## orthorhombic B5P3S3 (space group Pmm2), 300 K
ML-r2SCAN results
lattice thermal conductivity along [001]: 76 W/m·K

## monoclinic SrCuSi2S6 (space group P21/m), 300 K
ML-r2SCAN+rVV10 results
lattice thermal conductivity along [001]: 0.9 W/m·K

## triclinic AgCa(CO3)2 (space group P-1), 300 K
ML-r2SCAN results
lattice thermal conductivity along [001]: 2.8 W/m·K

## rhombohedral Mg3Cu2Ag10Ge5S20 (space group R-3), 300 K
ML-r2SCAN results
lattice thermal conductivity along [001]: 0.5 W/m·K

## monoclinic Sr2CeSbO6 (space group C2/m), 300 K
ML-r2SCAN+U results
lattice thermal conductivity along [001]: 2.3 W/m·K

## orthorhombic BaAlBS2O2 (space group Pnma), 300 K
ML-r2SCAN results
lattice thermal conductivity along [001]: 1.6 W/m·K

## monoclinic YLuO2Te (space group P21/m), 300 K
ML-r2SCAN results
lattice thermal conductivity along [001]: 5 W/m·K

## orthorhombic RbCuHfSe2S (space group Cmcm), 300 K
ML-r2SCAN results
lattice thermal conductivity along [001]: 2.2 W/m·K

## tetragonal Ba3Sr6As4P2O24 (space group I-42d), 300 K
ML-r2SCAN results
lattice thermal conductivity along [001]: 0.8 W/m·K

## monoclinic Gd2GeO5 (space group P21/c), 300 K
ML-r2SCAN results
lattice thermal conductivity along [001]: 2.2 W/m·K

## triclinic HgInAlTeSe3 (space group P1), 300 K
ML-r2SCAN+rVV10 results
lattice thermal conductivity along [001]: 1.4 W/m·K

## tetragonal NiPt3(TiO4)6 (space group P4/ncc), 300 K
ML-r2SCAN results
lattice thermal conductivity along [001]: 3.4 W/m·K

## BaSrSi (space group P4/nmm), at 300 K
ML-r2SCAN results
lattice thermal conductivity along [001]: 1.1 W/m·K

## monoclinic Ba6Te3Se2O (space group C2/m), 300 K
ML-r2SCAN+rVV10 results
lattice thermal conductivity along [001]: 1.7 W/m·K

## monoclinic Na2Sn2AsPO10 (space group P21/c), 300 K
ML-r2SCAN results
lattice thermal conductivity along [001]: 1.9 W/m·K

## monoclinic PtS3 (space group P21/m), 300 K
ML-r2SCAN+rVV10 results
lattice thermal conductivity along [001]: 6 W/m·K

## monoclinic CaTi2O5 (space group C2), 300 K
ML-r2SCAN results
lattice thermal conductivity along [001]: 2.0 W/m·K

## hexagonal BaCdOS (space group P63mc), 300 K
ML-r2SCAN results
lattice thermal conductivity along [001]: 2.7 W/m·K

## CaZnAsCl (space group P4/nmm), at 300 K
ML-r2SCAN results
lattice thermal conductivity along [001]: 1.4 W/m·K

## rhombohedral Na2ReCl6 (space group R-3), 300 K
ML-r2SCAN+rVV10 results
lattice thermal conductivity along [001]: 0.8 W/m·K

## InP3 (space group P-1), at 300 K
ML-r2SCAN+rVV10 results
lattice thermal conductivity along [001]: 2.5 W/m·K

## orthorhombic AcBS3 (space group Pna21), 300 K
ML-r2SCAN results
lattice thermal conductivity along [001]: 1.5 W/m·K

## triclinic K4ZrPb2O7 (space group P-1), 300 K
ML-r2SCAN results
lattice thermal conductivity along [001]: 1.7 W/m·K

## AlSnF4 (space group C2/c), at 300 K
ML-r2SCAN+U results
lattice thermal conductivity along [001]: 2.2 W/m·K